Compound & Symmetry & System & Theory & Remark & Result \\
\hline
orthorhombic Zr$_2$Ge$_3$ & C222$_1$, #20 & - & ML-DFT (r2SCAN) & - & plasma energy 3.1 eV \\
amorphous Ge–Pb–La–Ti–O (25.4 at.% Ge, 3.9 at.% Pb, 3.5 at.% La, 2.5 at.% Ti and 64.8 at.% O) & - & - & ML-r²SCAN with HSE06's shift & a learned potential made the glass; this method failed a lab check & predicted Tauc gap energy E$_T$ 4.5 eV \\
tetragonal K$_2$CdZr(C$_2$O$_4$)$_4$·8H$_2$O & I-4, #82 & - & ML-r²SCAN+rVV10 & - & bulk modulus 30 GPa \\
SrCaRh2Zn & Imm2 & - & ML-DFT (r2SCAN) & - & formation enthalpy -0.4 eV per atom \\
Na3Ag3As2 & R-3m & (0001) surface & ML-DFT (r2SCAN) & - & VBM depth below vacuum 3.3 eV \\
Cs3Pa2Se5F2 & I4/mmm & - & ML-r²SCAN+rVV10 & - & formation enthalpy -2.2 eV per atom \\
orthorhombic Ba$_2$Au$_2$Bi & Immm, #71 & - & ML-r²SCAN+rVV10 & - & bulk modulus 46 GPa \\
trigonal B$_3$Zn$_8$AuSc$_4$O$_{16}$ & P-3m1, #164 & - & ML-DFT (r2SCAN) & - & shear modulus 51 GPa \\